KGeB3 (R-3m)
functional: ML-r2SCAN
magnetic moment: 0.000 μB per atom

TiSbS4 (P2/m, monoclinic)
functional: ML-r2SCAN+rVV10
magnetic moment: 0.000 μB per atom